Neural-network predictions (not first-principles results):

Within ML-hybrid DFT (HSE06), Ce4Ti8AuO16 in C2/m, monoclinic is found to have an estimated band-gap energy of 0.09 eV.
CsAg2VSe3S in P1, triclinic was studied in ML-hybrid DFT (HSE06), where its estimated band-gap energy equals 1.43 eV.
Sr2As in I4/mmm, tetragonal was studied in ML-GW (G₀W₀@HSE06), where its estimated band-gap energy equals 0.23 eV.
CuIn2S3At in Cm, monoclinic was studied in an ML model of an optimally tuned hybrid with spin-orbit coupling, where its estimated band-gap energy equals 1.33 eV.
Within ML-DD-r2SCANH with spin-orbit coupling, Ho3GaO6 in Cmc21 (remark: 4f levels left out) is found to have an estimated band-gap energy of 6.48 eV.
Sr11GaAs3P6 in P-42m, tetragonal was studied in ML-hybrid DFT (HSE06), where its estimated band-gap energy equals 0.72 eV.
Within ML-G0W0 with spin-orbit coupling, Zr2AlSe3 in P21/m, monoclinic is found to have an estimated band-gap energy of 0.26 eV.
NiCuTe in P213, cubic was studied in ML-DD-RSH-CAM with spin-orbit coupling, where its estimated band-gap energy equals 0.54 eV.